Estimates from a network trained on simulations (not simulated directly).

ML-r²SCAN+rVV10 gives Ba2SiTe2Se2 (space group P2_1/m, no. 11) a B0 of 29.9 GPa.
ML-DFT (r2SCAN) gives Ga2SiNi5Pd2Pt16 (space group P4mm, no. 99) a B0 of 234 GPa.
ML-DFT (r2SCAN) gives La2PdSi2 (lanthanum palladium silicide) (space group C2/m, no. 12) a B0 of 77 GPa.
ML-r²SCAN+rVV10 gives Sc4Ti5W3N11 (scandium titanium tungsten nitride) (space group Pmma, no. 51) a B0 of 286 GPa.
ML-DFT (r2SCAN) gives Y2NiTe (yttrium nickel telluride) (space group Cmcm, no. 63) a B0 of 66 GPa.
ML-DFT (r2SCAN) gives La2Si2O7 (space group P2_1/c, no. 14) a B0 of 98 GPa.
ML-DFT (r2SCAN) gives NaLuSb2S6 (space group P4/n, no. 85) a B0 of 28.0 GPa.
ML-DFT (r2SCAN) predicts that Zr21Mo2C7 (zirconium molybdenum carbide) (space group P4mm, no. 99) has a B0 of 131 GPa.
ML-DFT (r2SCAN) predicts that Y4ScGa5 intermetallic (space group P4/mmm, no. 123) has a B0 of 72 GPa.
ML-DFT (r2SCAN) predicts that ZnSb2Cl8 (space group C2/m, no. 12) has a B0 of 11.1 GPa.
ML-DFT (r2SCAN) predicts that Sc6Zn3In2Ni14Ge11 (space group Pmma, no. 51) has a B0 of 135 GPa.
ML-DFT (r2SCAN) gives YHf2Sc2Ti6Cu (space group Pmm2, no. 25) a B0 of 86 GPa.